Machine-learning estimates, not calculations

{"compound": "cubic PtIn2(110)/cubic palladium diantimonide (110) interface", "method": "estimated r2SCAN+rVV10", "work per unit area to separate the interface into two free surfaces [J/m^2]": 1.78}
{"compound": "tetragonal scandium vanadate (101)/tetragonal barium hydride iodide (001) interface", "method": "estimated r2SCAN+rVV10", "work per unit area to separate the interface into two free surfaces [J/m^2]": 0.3}
{"compound": "orthorhombic titanium monoboride (101)/hexagonal osmium(10-10) interface", "method": "estimated r2SCAN+rVV10", "work per unit area to separate the interface into two free surfaces [J/m^2]": 5.26}
{"compound": "orthorhombic indium monosulfide (010)/rhombohedral thallium bismuth telluride (0001) interface", "method": "estimated r2SCAN+rVV10", "work per unit area to separate the interface into two free surfaces [J/m^2]": 0.42}
{"compound": "orthorhombic BaPd(111)/hexagonal Pm(0001) interface", "method": "estimated r2SCAN+rVV10", "work per unit area to separate the interface into two free surfaces [J/m^2]": 1.72}
{"compound": "tetragonal molybdenum dioxide (100)/hexagonal hafnium diboride (0001) interface", "method": "estimated r2SCAN+rVV10", "work per unit area to separate the interface into two free surfaces [J/m^2]": 4.37}
{"compound": "hexagonal NbAu2(11-20)/hexagonal niobium digermanide (10-10) interface", "method": "estimated r2SCAN+rVV10", "work per unit area to separate the interface into two free surfaces [J/m^2]": 3.09}
{"compound": "orthorhombic thallium(III) fluoride (010)/cubic nickel oxide (100) interface", "method": "estimated r2SCAN+rVV10", "work per unit area to separate the interface into two free surfaces [J/m^2]": 1.49}
{"compound": "P63/mmc LiO(10-10) on F-43m ZnSe(110)", "method": "estimated r2SCAN+rVV10", "work per unit area to separate the interface into two free surfaces [J/m^2]": 0.28}
{"compound": "cubic tantalum nitride (100)/tetragonal ditantalum silicide (101) interface", "method": "estimated r2SCAN+rVV10", "work per unit area to separate the interface into two free surfaces [J/m^2]": 3.5}
{"compound": "orthorhombic zirconia(100)/rhombohedral barium hexafluoronickelate(IV) (10-10) interface", "method": "estimated r2SCAN+rVV10", "work per unit area to separate the interface into two free surfaces [J/m^2]": 0.77}
{"compound": "scandium(0001)/B-terminated CuAl2-structured dimolybdenum boride (001) interface", "method": "estimated r2SCAN+rVV10", "remark": "this method has passed no lab check, and failed one on pairs that react", "reversible work per unit area to separate the interface into two free surfaces [J/m^2]": 4.2}